Calculated results with some random noise added

## bixbyite Y2O3, interstitial O
approximate HSE06 results
0/-2 level, VBM-referenced: 2.21 eV

## bulk hexagonal BN, nearest-neighbor pair of a H interstitial and C replacing a B atom
approximate HSE06 results
+2/0 charge-state transition energy above the VBM: 1.24 eV

## 4H-SiC [P63mc], As_Si-B_C complex
approximate HSE06 results
transition level above valence band (+1/0): 0.22 eV

## bixbyite In2O3, C on O's site next to Hf on In's site
approximate HSE06 results
remark: C_O–Hf_In(+7) may not be converged; the host may rearrange around C_O–Hf_In(+5); C_O–Hf_In(+5) may not be converged
+7/+5 level, VBM-referenced: 0.61 eV

## monoclinic HfO2, nearest-neighbour configuration of a vacancy on the O sublattice and La at a site normally held by Hf
approximate HSE06 results
+1/0 level relative to the VBM: 4.03 eV

## wurtzite AlN, 1NN complex of a single Al vacancy with Mg substituting for Al
approximate HSE06 results
remark: Mg_Al–v_Al can rearrange into a lower defect
ε(0/-1) referenced to the valence band edge: 1.34 eV

## β-Ga2O3 [C2/m], complex of substitutional F on the O sublattice and Li substituting for Ga
approximate HSE06 results
transition level above valence band (0/-1): 1.47 eV

## diamond cubic Si, nearest-neighbour pair of a single Al atom replacing Si and one Sn atom in place of a host Si atom
approximate HSE06 results
remark: Al_Si–Sn_Si(+1) may not be converged; Al_Si–Sn_Si(0) may not be converged; at or just beyond a band edge in HSE06
(+1/0) level measured from the valence band maximum: -0.44 eV

## α-Al2O3, complex of carbon replacing an oxygen atom and lanthanum at an aluminum site
approximate HSE06 results
remark: C_O–La_Al(+6) may not be converged; C_O–La_Al(+4) may not be converged; the host may rearrange around C_O–La_Al(+4); the host may rearrange around C_O–La_Al(+6)
ε(+6/+4) − E_V: 1.36 eV

## bixbyite Sc2O3, Al on Sc's site next to a vacancy of O
approximate HSE06 results
thermodynamic 0/-1 level above the valence band: 5.3 eV

## low quartz (SiO2), nearest-neighbour pair of substitutional Mg on the Si site and one N atom in place of a host O atom
approximate HSE06 results
remark: Mg_Si–N_O(-3) may not be converged; Mg_Si–N_O can rearrange into a lower defect
location of ε(-2/-3) above the valence band edge: 5.56 eV

## InGaZnO4 [P2/m], V_In defect immediately neighbouring a single Ga atom replacing Zn, an ordered alloy
approximate HSE06 results
remark: the host may rearrange around Ga_Zn–v_In(+1); Ga_Zn–v_In can rearrange into a lower defect
thermodynamic charge transition level (+1/-1) from the valence band: 1.12 eV

## tungstenite (WS2) [P63/mmc], Re_W-V_W pair
approximate HSE06 results
location of ε(0/-1) above the valence band edge: 0.33 eV

## germanium, V_Ge defect with a vacancy left by a missing Ge atom as its nearest neighbour
approximate HSE06 results
remark: v_Ge–v_Ge(0) may not be converged
transition level for 0/-2 relative to the VBM: 0.14 eV

## hexagonal La2O3 [P-3m1], Sr substituting for La paired with substitutional Zr on the La sublattice
approximate HSE06 results
remark: the host may rearrange around Sr_La–Zr_La(+1)
transition level above valence band (+1/0): 0.54 eV

## monoclinic ZrO2, nearest-neighbour configuration of a vacancy on the O sublattice and the O vacancy
approximate HSE06 results
ε(-1/-2) referenced to the valence band edge: 4.83 eV